LuSi on top of diamond(111); ML-r²SCAN with HSE06 band edges (remark: this method failed a lab check); electron barrier height: 4.2 eV
TaNi2 on top of InGaAs2(001); ML-r²SCAN with HSE06 band edges (remark: this method failed a lab check); electron barrier height: 0.0 eV